## Pt3Sn (111) bonded to molybdenum disilicide-structured MoSi2 (110)
ML-r2SCAN+rVV10 results
remark: this method failed a lab check
work of separation W_sep: 3.48 J/m^2

## Os (0001) bonded to La-ended X1 oxyorthosilicate-structured La2SiO5 (010)
ML-r2SCAN+rVV10 results
remark: this method failed a lab check
work of separation W_sep: 1.14 J/m^2

## Nb (110) bonded to O-ended delafossite-structured PtCoO2 (0001)
ML-r2SCAN+rVV10 results
remark: this method failed a lab check
work of separation W_sep: 5.11 J/m^2

## Tl (0001) bonded to C40-structured NbSi2 (11−21)
ML-r2SCAN+rVV10 results
remark: this method failed a lab check
work of separation W_sep: 1.35 J/m^2